ML estimates for known or invented materials

Task: estimate the ML-r2SCAN+rVV10 result for P6/mmm ThIr₅(10-10)/Fm-3m Pt(111).
Answer: ΔΦ (ThIr₅ relative to Pt) -0.94 eV

Q: What does ML-r2SCAN+rVV10 give for P4₂/mnm IrO₂(110)/P-6m2 WC(11-20)?
A: The ΔΦ (IrO₂ relative to WC) is 1.24 eV.

Q: What does ML-r2SCAN+rVV10 give for P6₃/mmc Mg(0001)/Fddd TiSi₂(111)?
A: The ΔΦ (Mg relative to TiSi₂) is -0.68 eV.

Task: estimate the ML-r2SCAN+rVV10 result for P6₃/mmc Tl(10-10)/P6₃/mmc AuSn(0001).
Answer: ΔΦ (Tl relative to AuSn) -0.92 eV

Q: What does ML-r2SCAN+rVV10 give for I-4 Ni₃P(110)/P2₁3 CoSi(100)?
A: The ΔΦ (Ni₃P relative to CoSi) is 0.28 eV.

Task: estimate the ML-r2SCAN+rVV10 result for Im-3m Nb(110)/Fm-3m LaBi(100).
Answer: ΔΦ (Nb relative to LaBi) 0.86 eV

Q: What does ML-r2SCAN+rVV10 give for Fd-3m YNi₂(111)/P-3m1 Sb₂Te(0001)?
A: The ΔΦ (YNi₂ relative to Sb₂Te) is -0.94 eV.

Q: What does ML-r2SCAN+rVV10 give for Pbcn FeAl3Si2(001) on P6/mmm YGe2(10-11)?
A: The ΔΦ (FeAl₃Si₂ relative to YGe₂) is 0.60 eV.

Q: What does ML-r2SCAN+rVV10 give for Fm-3m TiC(100)/Fm-3m Cu(100)?
A: The ΔΦ (TiC relative to Cu) is -0.02 eV.

Task: estimate the ML-r2SCAN+rVV10 result for P-6m2 MoP(10-11)/P6₃/mmc Dy(0001).
Answer: ΔΦ (MoP relative to Dy) 1.06 eV

Q: What does ML-r2SCAN+rVV10 give for Pnma Cr3C2(001) on P6/mmm HfB2(11-20), fit 3?
A: The ΔΦ (Cr₃C₂ relative to HfB₂) is 0.29 eV.

Q: What does ML-r2SCAN+rVV10 give for P6₃/mmc Sr(10-10)/Fm-3m Cu(111), fit 2?
A: The ΔΦ (Sr relative to Cu) is -2.22 eV.